{"formula": "Ba3SiO5(112) [I4/mcm]/CdP2(100) [Pna21] heterojunction", "xc": "ML-r2SCAN+rVV10 with HSE06 band edges", "valence band offset ΔEv (positive if lower in CdP2) [eV]": -0.51}
{"formula": "orthorhombic NaGaC2N4", "sg": "Pbcn", "xc": "ML-r2SCAN", "electron effective mass [mₑ]": 0.87}
{"formula": "MgY/ZrO2, interfacial oxygen 4.5 nm⁻²", "xc": "ML-r2SCAN", "remark": "a learned potential made the glass", "rigid work of separation [J/m2]": 4.11}
{"formula": "orthorhombic In2BaO4", "sg": "Cmc21", "xc": "ML-HSE06", "optical dielectric constant": 3.84}
{"formula": "monoclinic YCs2SbTe4", "sg": "P21/c", "xc": "ML-r2SCAN+rVV10", "hole effective mass mh* [mₑ]": 0.91}
{"formula": "amorphous Y3Te7", "xc": "ML-r2SCAN with HSE06's shift", "remark": "a learned potential made the glass; this method failed a lab check", "predicted Tauc gap [eV]": 1.36}
{"formula": "BiOI(001) [P4/nmm]/C(111) [Fd-3m] heterojunction, coincidence cell 2", "xc": "ML-r2SCAN+rVV10 with HSE06 band edges", "valence band offset ΔEv (positive if lower in C) [eV]": -0.18}
{"formula": "V2CrPd5", "sg": "Pbam", "xc": "ML-r2SCAN", "Drude plasma energy ħΩ_p [eV]": 2.86}